Calculated results with some random noise added

Task: estimate the approximate HSE06 result for Ti on Hf's site next to interstitial O in monoclinic HfO2 (P21/c).
Answer: binding energy (positive if they attract) (Ti_Hf(0) + O_i(0) → Ti_Hf–O_i(0)) -0.19 eV

Task: estimate the approximate HSE06 result for the P_Si–Vac_Hf complex in hafnon (hafnium silicate) (remark: P_Si–v_Hf(-5) may not be converged; P_Si–v_Hf can rearrange into a lower defect).
Answer: transition level above valence band (-3/-5) 6.34 eV